Output of a DFT surrogate for possibly hypothetical materials (not first-principles results)

Task: estimate the ML-r²SCAN result for orthorhombic Mg4Cr4Fe5 (Cmcm, #63).
Answer: formation energy 0.21 eV/atom